Estimated by a model fitted to DFT

At the surrogate HSE06 level, F in place of one C atom next to a Ti atom occupying a C site in 4H-SiC shows a pair binding energy (F_C(0) + Ti_C(0) → F_C–Ti_C(0)) of 1.74 eV.